Output of a DFT surrogate for known or invented materials:

[ML-r²SCAN+rVV10] Ti (0001) on ThH2-structured Pt2Si (101) (remark: this method failed a lab check): work of separation = 4.37 J/m²
[ML-r2SCAN] CaTa3Mn2GeN6 in C2, no. 5: predicted band gap = 0.00 eV
[ML-r2SCAN] RaGeN2O8 in P6_3/mcm, no. 193: bulk modulus = 58 GPa
[ML-DD-RSH-CAM] Ge3Si13 in P1, no. 1, As_Ge center (remark: further charges may be stable): transition level above valence band (+1/0) = 1.06 eV
[ML-r2SCAN] ScAuZn2Pt in I4mm: predicted band gap = 0.00 eV
[ML-r²SCAN+rVV10] amorphous Si92Co8 oxide (remark: a learned potential made the glass): Young's modulus = 67 GPa
[ML-r2SCAN] YC2 contact to InP (110): interface energy = -0.31 J/m²
[ML-r²SCAN+U+rVV10] Na6MgBr6Cl2 in Fm-3m, no. 225: predicted band gap = 4.96 eV